Estimates, from a fitted model

We take the ML-estimated modulus of compression of La2V6FeBrO19 to be 82 GPa.